Neural-network predictions for possibly hypothetical materials (not simulated directly):

amorphous Ge27Te46Se27 / ML-r²SCAN+rVV10 (remark: a learned potential made the glass) / Young's modulus (Y) 18.3 GPa
amorphous sodium oxynitride (N/(N+O) = 0.48) / ML-r²SCAN+rVV10 (remark: a learned potential made the glass) / Young's modulus (Y) 26.5 GPa